PdTaCl₆ (P4₂/mcm, #132) was studied in ML-DFT-HSE06, where its predicted band gap equals 1.35 eV.
Within ML-HSEsol, Ba₃YGaO₆ (Aem2, #39) is found to have a predicted band gap of 4.61 eV.